Estimates for ideal, clean interfaces

orthorhombic HfSi(110)/cubic Rh(100) by estimated r²SCAN+rVV10 => interfacial work of separation 5.2 J/m2
hexagonal ZrNi3(0001)/cubic YNi2(111) by estimated r²SCAN+rVV10 => interfacial work of separation 4 J/m2